formula; functional; remark; formation energy per atom (E_form) [eV atom⁻¹]
amorphous Ga80Si20 oxide; ML-r2SCAN+rVV10; a learned potential made the glass; -2.20
amorphous Zr27.7Mg5.3Ti2.1O64.9; ML-r2SCAN+rVV10; a learned potential made the glass; -3.57
amorphous Zr15.5Lu10.9Hf8.8O64.9; ML-r2SCAN+rVV10; a learned potential made the glass; -3.74
amorphous Sn37In35Al16Hf12 oxide; ML-r2SCAN+rVV10; a learned potential made the glass; -2.23
amorphous W18.9Ga3.9In3.1Te2.3O71.8; ML-r2SCAN+rVV10; a learned potential made the glass; -2.11
amorphous CoInZr (atomic ratio Co:In:Zr = 79:12:9); ML-DFT (r2SCAN); a learned potential made the glass; 0.08
amorphous Sb22Ga6Te72; ML-r2SCAN+rVV10; a learned potential made the glass; -0.01
amorphous In48Ag29S23; ML-r2SCAN+rVV10; a learned potential made the glass; -0.15
amorphous TaSiB (atomic ratio Ta:Si:B = 79:13:8); ML-DFT (r2SCAN); a learned potential made the glass; -0.11
amorphous Ga19.2Mg8.3Sc7.9Al6.2O58.3; ML-r2SCAN+rVV10; a learned potential made the glass; -2.70
amorphous SnGeSiSe (atomic ratio Sn:Ge:Si:Se = 14:22:9:55); ML-r2SCAN+rVV10; a learned potential made the glass; -0.26
amorphous La22.2Sn12.4W1.8O63.6; ML-r2SCAN+rVV10; a learned potential made the glass; -2.98
a-Si48B14C7N31 (2.865 g/cm3); ML-r2SCAN+rVV10; a learned potential made the glass; -0.39
amorphous Si80N20 at 2.402 g/cm³; ML-r2SCAN+rVV10; a learned potential made the glass; -0.12
amorphous Mg26.2B7.6La6.7Ti4O55.6; ML-r2SCAN+rVV10; a learned potential made the glass; -3.05
amorphous Sn41In30Zn17Ga12 oxide; ML-r2SCAN+rVV10; a learned potential made the glass; -1.77
amorphous Hf46Lu39Si15 oxynitride with 13% N; ML-r2SCAN+rVV10; a learned potential made the glass; -3.36
amorphous Ta17.6Ti6.7Hf6.1O69.6; ML-r2SCAN+rVV10; a learned potential made the glass; -3.21
amorphous Zn24.2Sr13.3Sc10O52.5; ML-r2SCAN+rVV10; a learned potential made the glass; -2.51
amorphous PdTaP (atomic ratio Pd:Ta:P = 39:25:36); ML-DFT (r2SCAN); a learned potential made the glass; -0.40
amorphous Si35.1Ta5.7O8.9N50.3; ML-r2SCAN+rVV10; a learned potential made the glass; -1.34
amorphous As54Sn12Se7Te27; ML-r2SCAN+rVV10; a learned potential made the glass; 0.05
amorphous Hf14.6Zr13.6La4.1Ge1.7O66; ML-r2SCAN+rVV10; a learned potential made the glass; -3.63
amorphous Nb28.08Hf0.57O71.35; ML-r2SCAN+rVV10; a learned potential made the glass; -2.86